Values estimated by a neural network (not first-principles results)

PbHf0.75Ti0.25O3/SrHf0.25Sn0.75O3 heterojunction, strained to PbSnO3 (001) / an ML model of a dielectric-dependent hybrid with spin–orbit coupling (remark: this method failed a lab check) / valence band offset of PbHf0.75Ti0.25O3 with respect to SrHf0.25Sn0.75O3 1.43 eV
LaGaO3/K0.5Ag0.5Ta0.5Sb0.5O3 heterojunction, strained to SrTiO3 (001) / an ML model of a dielectric-dependent hybrid with spin–orbit coupling (remark: this method failed a lab check) / valence band offset of LaGaO3 with respect to K0.5Ag0.5Ta0.5Sb0.5O3 -0.06 eV
PbHf0.25Ti0.75O3/KTaO3 heterojunction, strained to KTaO3 (001) / an ML model of a dielectric-dependent hybrid with spin–orbit coupling (remark: this method failed a lab check) / valence band offset of PbHf0.25Ti0.75O3 with respect to KTaO3 1.04 eV
BaZr0.5Ti0.5O3/LaScO3 heterojunction, strained to La0.5Y0.5ScO3 (001) / an ML model of a dielectric-dependent hybrid with spin–orbit coupling (remark: this method failed a lab check) / valence band offset of BaZr0.5Ti0.5O3 with respect to LaScO3 -0.06 eV
BaTiO3/LaAl0.25Sc0.75O3 heterojunction, strained to PbZr0.75Ti0.25O3 (001) / an ML model of a dielectric-dependent hybrid with spin–orbit coupling (remark: this method failed a lab check) / valence band offset of BaTiO3 with respect to LaAl0.25Sc0.75O3 0.34 eV
La0.5Bi0.5InO3/SrSn0.25Ti0.75O3 heterojunction, strained to PrScO3 (001) / an ML model of a dielectric-dependent hybrid with spin–orbit coupling (remark: this method failed a lab check) / valence band offset of La0.5Bi0.5InO3 with respect to SrSn0.25Ti0.75O3 0.61 eV
La0.5Y0.5AlO3/CaSn0.75Ge0.25O3 on Ca0.5Pb0.5TiO3(001) / an ML model of a dielectric-dependent hybrid with spin–orbit coupling (remark: this method failed a lab check) / valence band offset of La0.5Y0.5AlO3 with respect to CaSn0.75Ge0.25O3 0.53 eV
β-Y2O3/β-Al1.5In0.25Ga0.25O3 on β-Al0.75Ga1.25O3(−201) / an ML model of a dielectric-dependent hybrid with spin–orbit coupling (remark: this method failed a lab check) / valence band offset of β-Y2O3 with respect to β-Al1.5In0.25Ga0.25O3 0.33 eV
Ba0.5Pb0.5TiO3/KTaO3 on PrScO3(001) / an ML model of a dielectric-dependent hybrid with spin–orbit coupling (remark: this method failed a lab check) / valence band offset of Ba0.5Pb0.5TiO3 with respect to KTaO3 0.78 eV
Y0.5Bi0.5LuO3/SrZrO3 heterojunction, strained to SrZrO3 (001) / an ML model of a dielectric-dependent hybrid with spin–orbit coupling (remark: this method failed a lab check) / valence band offset of Y0.5Bi0.5LuO3 with respect to SrZrO3 1.37 eV
β-Al1.5In0.5O3/β-Al0.5In0.25Ga1.25O3 heterojunction, strained to β-Al1.25In0.25Ga0.5O3 (001) / an ML model of a dielectric-dependent hybrid with spin–orbit coupling (remark: this method failed a lab check) / valence band offset of β-Al1.5In0.5O3 with respect to β-Al0.5In0.25Ga1.25O3 -0.31 eV
PbZr0.25Sn0.75O3/LaInO3 on K0.5Ag0.5NbO3(001) / an ML model of a dielectric-dependent hybrid with spin–orbit coupling (remark: this method failed a lab check) / valence band offset of PbZr0.25Sn0.75O3 with respect to LaInO3 0.41 eV